Values estimated by a neural network (not simulated directly)

With ML-r2SCAN+rVV10, we obtain for R-3m YOF(0001) on I-42d CuAlTe2(110) (remark: this method failed a lab check) a work of separation of 0.48 J/m².
Calculations on P-3m1 SrZn2P2(10-11) on P-4m2 Ga2AsP(100) [zincblende (110)] with ML-r2SCAN+rVV10 (remark: this method failed a lab check) yield a work of separation of 0.61 J/m².
With ML-r2SCAN+rVV10, we obtain for monoclinic CuAl(11-2) on triclinic In$_{4}$Sn$_{3}$O$_{12}$(001) (remark: this method failed a lab check) a work of separation of 2.45 J/m².
With ML-r2SCAN+rVV10, we obtain for tetragonal MgF$_{2}$(101) on tetragonal ZnF$_{2}$(110) (remark: this method failed a lab check) a work of separation of 1.25 J/m².
Calculations on anti-Ruddlesden–Popper Ca$_{4}$Bi$_{2}$O(001) on cubic Ir(110) with ML-r2SCAN+rVV10 (remark: this method failed a lab check) yield a work of separation of 2.60 J/m².
Calculations on antiperovskite Ti$_{3}$AlN(100) on orthorhombic Y$_{3}$Ge$_{4}$(001) with ML-r2SCAN+rVV10 (remark: this method failed a lab check) yield a work of separation of 2.56 J/m².
Calculations on monoclinic TiO(001) on hexagonal GaN(11-20) with ML-r2SCAN+rVV10 (remark: this method failed a lab check) yield a work of separation of 2.40 J/m².
With ML-r2SCAN+rVV10, we obtain for P42/mnm MgF2(110) on P-3m1 La2O2S(0001) (remark: this method failed a lab check) a work of separation of 0.83 J/m².
With ML-r2SCAN+rVV10, we obtain for rhombohedral CuAlO$_{2}$(01-12) on cubic SrS(100) (remark: this method failed a lab check) a work of separation of 0.58 J/m².
Calculations on P-4m2 InGaSb2(100) [zincblende (110)] on P63/mmc Ru2B3(10-10) with ML-r2SCAN+rVV10 (remark: this method failed a lab check) yield a work of separation of 1.95 J/m².
With ML-r2SCAN+rVV10, we obtain for cubic LaSn$_{3}$(100) on monoclinic AlGa$_{3}$N$_{4}$(010) [wurtzite (11-20)] (remark: this method failed a lab check) a work of separation of 1.58 J/m².
With ML-r2SCAN+rVV10, we obtain for tetragonal InGaSb$_{2}$(100) [zincblende (110)] on cubic AgCl(110), fit 2 (remark: this method failed a lab check) a work of separation of 0.85 J/m².
Calculations on tetragonal TaO$_{2}$(100) on hexagonal Pt$_{2}$B(0001) with ML-r2SCAN+rVV10 (remark: this method failed a lab check) yield a work of separation of 1.74 J/m².
Calculations on cubic GaP(100) on cubic TiPtGe(110) with ML-r2SCAN+rVV10 (remark: this method failed a lab check) yield a work of separation of 2.55 J/m².
With ML-r2SCAN+rVV10, we obtain for cubic VN(100) on tetragonal ZrO$_{2}$(001) (remark: this method failed a lab check) a work of separation of 1.50 J/m².
Calculations on L12 VIr$_{3}$(100) on trigonal HfSe$_{2}$(0001) with ML-r2SCAN+rVV10 (remark: this method failed a lab check) yield a work of separation of 1.47 J/m².
Calculations on δ-NbN(100) on trigonal CaZn$_{2}$P$_{2}$(10-11) with ML-r2SCAN+rVV10 (remark: this method failed a lab check) yield a work of separation of 0.95 J/m².
Calculations on hexagonal MoC(11-20) on cubic InSb(100) with ML-r2SCAN+rVV10 (remark: this method failed a lab check) yield a work of separation of 2.27 J/m².
With ML-r2SCAN+rVV10, we obtain for tetragonal InGaSb$_{2}$(112) [zincblende (110)] on tetragonal AlInAs$_{2}$(100) [zincblende (110)], fit 2 (remark: this method failed a lab check) a work of separation of 1.20 J/m².
Calculations on orthorhombic SiSe$_{2}$(110) on cubic YN(100) with ML-r2SCAN+rVV10 (remark: this method failed a lab check) yield a work of separation of 0.33 J/m².
Calculations on orthorhombic SrSn(010) on hexagonal LaCu$_{2}$(0001) with ML-r2SCAN+rVV10 (remark: this method failed a lab check) yield a work of separation of 1.44 J/m².
Calculations on Pm-3m TmMg(100) on I-4m2 KGa3(112) with ML-r2SCAN+rVV10 (remark: this method failed a lab check) yield a work of separation of 2.16 J/m².
Calculations on hexagonal PbI$_{2}$(0001) [4H polytype] on β′-TaRu(111) with ML-r2SCAN+rVV10 (remark: this method failed a lab check) yield a work of separation of 1.04 J/m².
Calculations on tetragonal MnO$_{2}$(110) on cubic GaAs(110), fit 3 with ML-r2SCAN+rVV10 (remark: this method failed a lab check) yield a work of separation of 1.46 J/m².